Within ML-r2SCAN+D3, a-Ga₁₆As₇S₇₇ (remark: a learned potential made the glass) is found to have a formation energy of -0.2 eV/atom. Within ML-r2SCAN+D3, a-Ga₆Ge₄₅Se₂₂S₂₇ (remark: a learned potential made the glass) is found to have a formation energy of -0.2 eV/atom. amorphous 48Ta₂O₅·45Ga₂O₃·7Sc₂O₃ was studied in ML-r²SCAN (remark: a learned potential made the glass), where its formation energy equals -2.7 eV/atom. a-Si₀.₅₁Sc₀.₃₉Ta₀.₁O₁.₅₆₅N₀.₁₉₃ was studied in ML-r²SCAN (remark: a learned potential made the glass), where its formation energy equals -3.0 eV/atom.